Estimates, from a fitted model

For each compound: ML-estimated mean atomic volume [Å³]; ML-estimated thermal conductivity [W m⁻¹ K⁻¹]
IrSnSrO6 14.38 4.99
SrGdCoSe4 24.9 1.08
BeAl1.9917Cr0.0067Y0.0005Fe0.0011O4 (Pnma, no. 62) 8.14 27.3
Ba2H8IrO8 10.60 1.31
LiSi3BO8 10.81 3.12
H4PbB6Al2 (P2_1/c, no. 14) 11.61 6.5
Ru13Cu57 12.15 27.4
CoV2H4Ge4N2O6 12.53 2.62
ReAsOF10 (P2, no. 3) 14.79 1.09
Nd15B8O25 (R-3c, no. 167) 13.92 3.98
MgH2SeO5 10.55 2.73
Li2SiN2 9.23 10.7
V2TmRb3O8 17.34 1.81
Ag6Al2Se5S 22.6 0.252
C7H4N3OTl0.4K0.6 12.02 2.40
Sn0.96Co0.0094Ca0.0006Mo0.03O2 11.84 43.3